Task: estimate the ML-r²SCAN result for the Cu host with Hf solute at T = 650 K.
Answer: free energy of segregation to grain boundaries -0.84 eV

Task: estimate the ML-r²SCAN result for the Cu host with Bi solute at T = 500 K.
Answer: free energy of segregation to grain boundaries -1.04 eV

Task: estimate the ML-r²SCAN result for the Au host with Ga solute at T = 500 K.
Answer: free energy of segregation to grain boundaries -0.29 eV

Q: What does ML-r²SCAN give for the Ag host with Na solute at T = 700 K?
A: The free energy of segregation to grain boundaries is -0.24 eV.

Q: What does ML-r²SCAN give for the Al host with Zr solute at T = 800 K?
A: The free energy of segregation to grain boundaries is -0.43 eV.

Task: estimate the ML-r²SCAN result for the Ru host with S solute at T = 550 K.
Answer: free energy of segregation to grain boundaries -1.68 eV

Task: estimate the ML-r²SCAN result for the Ni host with Si solute at T = 600 K.
Answer: free energy of segregation to grain boundaries -0.40 eV

Task: estimate the ML-r²SCAN result for the Cu host with Se solute at T = 900 K.
Answer: free energy of segregation to grain boundaries -0.78 eV